Properties predicted by machine learning for known or invented materials (not first-principles results):

Mg2Er on BP(110) by ML-r²SCAN -> interface energy -0.1 J/m²
Ba5Ni2Te (I4/mcm, #140) by ML-r²SCAN -> plasma frequency 1.5 eV
AgScMo2O8 (P-3m1, #164), (0001) surface plane, from the bulk band edges by ML-r²SCAN+U -> ionization potential 7.2 eV
interface of Sr0.5Pb0.5HfO3 with BaSn0.25Ti0.75O3 (substrate: BiIn0.75Lu0.25O3(001)) by an ML model of a dielectric-dependent hybrid + SOC (remark: this method failed a lab check) -> hole barrier from the first layer into the second 0.7 eV